Approximate values from a learned model for possibly hypothetical materials:

When In0.5625Ga0.4375As/In0.25Al0.25Ga0.5As0.25Sb0.75 on GaSb(001) is calculated with ML-HSE06 + spin-orbit coupling (remark: this method failed a lab check), the barrier height for electrons going from the first layer to the second layer is 0.8 eV.